# Predictions of a model fitted to DFT

melt-quenched amorphous tin-antimony-selenium (20 at.% Sn, 49 at.% Sb and 31 at.% Se) was studied in ML-r2SCAN with HSE06's shift (remark: a learned potential made the glass; this method failed a lab check), where its estimated Tauc gap equals 0.29 eV.

Within ML-r2SCAN with HSE06's shift, melt-quenched amorphous Hf-Zr-La-O (cation ratio Hf:Zr:La = 49:26:25) (remark: a learned potential made the glass; this method failed a lab check) is found to have an estimated Tauc gap of 5.33 eV.

Within ML-r2SCAN with HSE06's shift, melt-quenched amorphous Ge/Nb-doped SiO2 (15 cation % Ge and 9 cation % Nb) (remark: a learned potential made the glass; this method failed a lab check) is found to have an estimated Tauc gap of 5.34 eV.

Within ML-r2SCAN with HSE06's shift, melt-quenched amorphous titanium-zirconium-antimony-selenium (17 at.% Ti, 16 at.% Zr, 29 at.% Sb and 38 at.% Se) (remark: a learned potential made the glass; this method failed a lab check) is found to have an estimated Tauc gap of 1.49 eV.

Within ML-r2SCAN with HSE06's shift, melt-quenched amorphous Mg-doped Al2O3 (17 cation % Mg) (remark: a learned potential made the glass; this method failed a lab check) is found to have an estimated Tauc gap of 5.28 eV.

Within ML-r2SCAN with HSE06's shift, melt-quenched amorphous tungsten-phosphorus-tellurium-sulfur (41 at.% W, 13 at.% P, 24 at.% Te and 22 at.% S) (remark: a learned potential made the glass; this method failed a lab check) is found to have an estimated Tauc gap of 1.70 eV.

amorphous 43La₂O₃-31Al₂O₃-26Y₂O₃ (mol%) was studied in ML-r2SCAN with HSE06's shift (remark: a learned potential made the glass; this method failed a lab check), where its estimated Tauc gap equals 5.45 eV.

melt-quenched amorphous Zr-Mg-Si-O (cation ratio Zr:Mg:Si = 72:18:10) was studied in ML-r2SCAN with HSE06's shift (remark: a learned potential made the glass; this method failed a lab check), where its estimated Tauc gap equals 5.26 eV.

melt-quenched amorphous Nb-doped SiO2 (7 cation % Nb) was studied in ML-r2SCAN with HSE06's shift (remark: a learned potential made the glass; this method failed a lab check), where its estimated Tauc gap equals 5.46 eV.

Within ML-r2SCAN with HSE06's shift, melt-quenched amorphous Sr-Si-Y-O (cation ratio Sr:Si:Y = 51:40:9) (remark: a learned potential made the glass; this method failed a lab check) is found to have an estimated Tauc gap of 5.70 eV.

Within ML-r2SCAN with HSE06's shift, amorphous Hf47Zr41B12 oxide (remark: a learned potential made the glass; this method failed a lab check) is found to have an estimated Tauc gap of 5.25 eV.

melt-quenched amorphous Te-Zr-Zn-La-O (cation ratio Te:Zr:Zn:La = 48:36:9:7) was studied in ML-r2SCAN with HSE06's shift (remark: a learned potential made the glass; this method failed a lab check), where its estimated Tauc gap equals 3.88 eV.

Within ML-r2SCAN with HSE06's shift, melt-quenched amorphous Si38.2Y1.6O22.9N37.3 (remark: a learned potential made the glass; this method failed a lab check) is found to have an estimated Tauc gap of 4.78 eV.

Within ML-r2SCAN with HSE06's shift, amorphous Sn55Mg23Si22 oxide (remark: a learned potential made the glass; this method failed a lab check) is found to have an estimated Tauc gap of 3.14 eV.

Within ML-r2SCAN with HSE06's shift, amorphous As41In34S25 (remark: a learned potential made the glass; this method failed a lab check) is found to have an estimated Tauc gap of 0.81 eV.

Within ML-r2SCAN with HSE06's shift, melt-quenched amorphous B/Al/Y-doped SiO2 (11 cation % B, 6 cation % Al and 6 cation % Y) (remark: a learned potential made the glass; this method failed a lab check) is found to have an estimated Tauc gap of 6.99 eV.

Within ML-r2SCAN with HSE06's shift, melt-quenched amorphous Ta-Zr-Si-O (cation ratio Ta:Zr:Si = 68:22:10) (remark: a learned potential made the glass; this method failed a lab check) is found to have an estimated Tauc gap of 4.78 eV.

Within ML-r2SCAN with HSE06's shift, melt-quenched amorphous Hf-Ti-Al-O (cation ratio Hf:Ti:Al = 65:18:17) (remark: a learned potential made the glass; this method failed a lab check) is found to have an estimated Tauc gap of 4.31 eV.

melt-quenched amorphous germanium-selenium-sulfur (10 at.% Ge, 83 at.% Se and 7 at.% S) was studied in ML-r2SCAN with HSE06's shift (remark: a learned potential made the glass; this method failed a lab check), where its estimated Tauc gap equals 1.63 eV.

Within ML-r2SCAN with HSE06's shift, amorphous Ge55Ga36Ti9 oxide (remark: a learned potential made the glass; this method failed a lab check) is found to have an estimated Tauc gap of 4.24 eV.

amorphous B95Sr5 oxide was studied in ML-r2SCAN with HSE06's shift (remark: a learned potential made the glass; this method failed a lab check), where its estimated Tauc gap equals 7.72 eV.

melt-quenched amorphous gallium-germanium-tellurium (43 at.% Ga, 11 at.% Ge and 46 at.% Te) was studied in ML-r2SCAN with HSE06's shift (remark: a learned potential made the glass; this method failed a lab check), where its estimated Tauc gap equals 0.89 eV.

Within ML-r2SCAN with HSE06's shift, melt-quenched amorphous Te-Ge-La-O (cation ratio Te:Ge:La = 60:27:13) (remark: a learned potential made the glass; this method failed a lab check) is found to have an estimated Tauc gap of 3.85 eV.

Within ML-r2SCAN with HSE06's shift, melt-quenched amorphous Al-Hf-Y-Zr-O (cation ratio Al:Hf:Y:Zr = 45:21:18:16) (remark: a learned potential made the glass; this method failed a lab check) is found to have an estimated Tauc gap of 5.57 eV.

Within ML-r2SCAN with HSE06's shift, melt-quenched amorphous Ta-Hf-Ga-O (cation ratio Ta:Hf:Ga = 57:25:18) (remark: a learned potential made the glass; this method failed a lab check) is found to have an estimated Tauc gap of 4.82 eV.

melt-quenched amorphous P-doped In2O3 (1 cation % P) was studied in ML-r2SCAN with HSE06's shift (remark: a learned potential made the glass; this method failed a lab check), where its estimated Tauc gap equals 1.93 eV.

melt-quenched amorphous Si-doped ZnO (9 cation % Si) was studied in ML-r2SCAN with HSE06's shift (remark: a learned potential made the glass; this method failed a lab check), where its estimated Tauc gap equals 2.44 eV.

melt-quenched amorphous Hf-Ti-Al-O (cation ratio Hf:Ti:Al = 69:17:14) was studied in ML-r2SCAN with HSE06's shift (remark: a learned potential made the glass; this method failed a lab check), where its estimated Tauc gap equals 4.32 eV.

melt-quenched amorphous Si27.2Zr7.7O56N9.1 was studied in ML-r2SCAN with HSE06's shift (remark: a learned potential made the glass; this method failed a lab check), where its estimated Tauc gap equals 4.75 eV.

Within ML-r2SCAN with HSE06's shift, amorphous Co44Mg31Hf25 oxynitride with 13% N (remark: a learned potential made the glass; this method failed a lab check) is found to have an estimated Tauc gap of 3.84 eV.

Within ML-r2SCAN with HSE06's shift, melt-quenched amorphous B-Si-Y-O (cation ratio B:Si:Y = 62:33:5) (remark: a learned potential made the glass; this method failed a lab check) is found to have an estimated Tauc gap of 7.34 eV.

Within ML-r2SCAN with HSE06's shift, melt-quenched amorphous Al36.9Zr5.5O40.3N17.3 (remark: a learned potential made the glass; this method failed a lab check) is found to have an estimated Tauc gap of 4.23 eV.